Neural-network predictions for materials that may not exist (not calculations)

Calculations on La4Mg3Zn34Ni9Rh3 (Immm) with ML-r²SCAN yield a N(E_F) including spin-orbit coupling of 0.431 per eV per atom. With ML-r²SCAN, we obtain for MnLi2Ir6 (C2/m) a N(E_F) including spin-orbit coupling of 0.68 per eV per atom.